Task: estimate the ML-HSE06 result for orthorhombic SnSb₆O₁₁ (Cmcm).
Answer: refractive index 2.15

Q: What does ML-r2SCAN and r2SCAN+rVV10 give for SiTe (R3m)?
A: The refractive index is 5.54.

Q: What does ML-r2SCAN, of the electrons alone, at long wavelengths give for CsK3Ta3SbO12 (P4mm)?
A: The refractive index is 2.04.

Q: What does ML-r2SCAN, of the electrons alone, at long wavelengths give for orthorhombic BaRaF₄ (Cmc2₁)?
A: The refractive index is 1.536.

Q: What does ML-r2SCAN give for tetragonal BiCa₄AsO (I4mm)?
A: The refractive index is 2.76.

Task: estimate the ML-HSE06 result for cubic In₃PS₃ (P2₁3).
Answer: refractive index 2.55

Task: estimate the ML-HSEsol, of the electrons alone, at long wavelengths result for TlBrI2 (C2/c).
Answer: refractive index 2.30

Q: What does ML-r2SCAN give for cubic VKN₂ (Fd3̄m)?
A: The refractive index is 3.07.

Task: estimate the ML-HSE06 result for tetragonal In₃LiAs₂Se₂ (P4̄m2).
Answer: refractive index 2.78

Task: estimate the ML-HSE06 result for monoclinic Al₂ZnTe₂Se₂ (C2).
Answer: refractive index 2.53

Q: What does ML-PBEsol give for rhombohedral YGd₃O₆ (R3̄)?
A: The refractive index is 2.07.

Task: estimate the ML-HSE06 result for PCl5 (P4/n).
Answer: refractive index 1.77

Task: estimate the ML-r2SCAN and r2SCAN+rVV10 result for cubic Au₃Sm₃Te₄ (I4̄3d).
Answer: refractive index 4.26

Q: What does ML-r2SCAN and r2SCAN+rVV10 give for orthorhombic SnS₃ (Aea2)?
A: The refractive index is 2.82.

Task: estimate the ML-r2SCANh, of the electrons alone, at long wavelengths result for rhombohedral lutetium borate (R3̄c).
Answer: refractive index 1.77

Q: What does ML-PBE0, of the electrons alone, at long wavelengths give for SrClF5 (P-1)?
A: The refractive index is 1.508.

Q: What does ML-r2SCAN, of the electrons alone, at long wavelengths give for NaBeF3 (R32)?
A: The refractive index is 1.360.

Q: What does ML-HSE06 give for tetragonal Ca₂SrBa₃Se₆ (I4̄m2)?
A: The refractive index is 2.20.

Task: estimate the ML-HSE06 result for CsSeO2F (Pnma).
Answer: refractive index 1.560

Task: estimate the ML-r2SCAN result for monoclinic TiHgAg₂Se₂S₂ (C2).
Answer: refractive index 2.88

Task: estimate the ML-r2SCAN result for monoclinic BiMg₂O₆V (C2/m).
Answer: refractive index 1.96

Task: estimate the ML-HSE06 result for monoclinic bismuth monochloride (C2/m).
Answer: refractive index 2.75

Q: What does ML-r2SCAN give for RaHCl (P4/nmm)?
A: The refractive index is 1.82.

Task: estimate the ML-HSE06 result for Mn3CrP6Te2O24 (P1).
Answer: refractive index 1.76

Q: What does ML-r2SCAN+U and HSE06 give for monoclinic BaFe₂V₄O₁₄ (C2/c)?
A: The refractive index is 1.98.

Task: estimate the ML-r2SCANh, of the electrons alone, at long wavelengths result for Lu2ZnSiAs2P2 (P21).
Answer: refractive index 3.26

Q: What does ML-r2SCAN+U and HSE06 give for Li6NiTe2As2O14 (P1)?
A: The refractive index is 1.79.

Q: What does ML-HSE06 give for monoclinic NpSr₅N₅ (C2)?
A: The refractive index is 2.45.

Task: estimate the ML-r2SCAN+U and HSE06 result for triclinic NbNdO₃ (P1̄).
Answer: refractive index 2.59

Q: What does ML-r2SCAN and PBEsol+U give for tetragonal RhNi₂Hf₃O₁₀ (P4̄2m)?
A: The refractive index is 3.06.

Task: estimate the ML-r2SCAN+U and HSE06 result for monoclinic CrSi₂B₂H₁₆Rh (Cm).
Answer: refractive index 1.82

Task: estimate the ML-PBEsol+U result for monoclinic Cd₂La₂O₅ (C2/c).
Answer: refractive index 2.25